crystal	symmetry	case	functional	remark	result
orthorhombic Cu<sub>5</sub>CoGa<sub>2</sub>	Pbam	(0 1 0) surface plane	ML-DFT-r2SCAN	-	WF 4.57 eV
ScNiGa<sub>2</sub>/Si (001), with interfacial H	-	-	ML-DFT-r2SCAN	-	interfacial energy γ 0.73 J/m^2
triclinic C<sub>24</sub>H<sub>14</sub>O<sub>4</sub>	P-1	-	ML-r²SCAN+rVV10	-	hole effective mass m<sub>p</sub>* 5.5 mₑ
monolayer SnS on VS2	-	-	ML-r²SCAN+rVV10 with HSE06 band edges	this method failed a lab check	Schottky barrier Φ<sub>n</sub> 1.83 eV
tetragonal Ni<sub>7</sub>Be<sub>4</sub>Bi	P4/nmm	(0 0 1) surface plane	ML-RPBE	-	energy of hydrogen adsorption with the revised Perdew–Burke–Ernzerhof (RPBE) functional -0.01 eV
monoclinic Y<sub>2</sub>Ni<sub>7</sub>Zn<sub>3</sub>	P2/m	-	ML-DFT-r2SCAN	-	formation energy from the elements -0.36 eV/atom
Yb3AlO	Pnma	-	ML-DFT-r2SCAN	-	G 40.7 GPa
KTaO<sub>3</sub>/PbSnO<sub>3</sub> heterostructure, pseudomorphic on SrZrO<sub>3</sub>(001)	-	-	an ML model of a dielectric-dependent hybrid + spin-orbit coupling	this method failed a lab check	CBM of PbSnO<sub>3</sub> relative to KTaO<sub>3</sub> -0.12 eV
orthorhombic caesium tetrachloroaluminate	Pnma	(1 0 0) surface plane, from the bulk band edges	ML-r²SCAN+rVV10	-	ionization potential 7.52 eV
crystalline MoZrC2 on amorphous Al2O3	-	-	ML-DFT-r2SCAN	a learned potential made the glass	work of separation W<sub>sep</sub> without relaxation 1.31 J/m^2
KIrS2	P-3m1	(0001) surface	ML-DFT-r2SCAN	-	ionization potential 1.24 eV
orthorhombic K<sub>3</sub>NbSe<sub>4</sub>	Pnma	-	ML-DFT-r2SCAN	without LO-TO splitting	highest-frequency Γ mode without LO–TO splitting 327 cm-1